{"compound": "I-42d AgAlS2(101) on Pnma BaBr2(001)", "method": "ML-r2SCAN+rVV10", "remark": "this method failed a lab check", "ideal work of separation [J m⁻²]": 0.6}
{"compound": "3C-SiC(001) covered by nickel triphosphide", "method": "ML-DFT-r2SCAN", "interface energy [J m⁻²]": 1.4}
{"compound": "Ho2Hg(SO4)2(SeO3)2", "space_group": "P-1", "method": "ML-r2SCAN+U", "remark": "without LO-TO splitting", "highest Γ-point phonon frequency [cm-1]": 1193}
{"compound": "amorphous In20Ge15Se65", "method": "ML-r2SCAN+rVV10", "remark": "a learned potential made the glass", "Young modulus [GPa]": 24}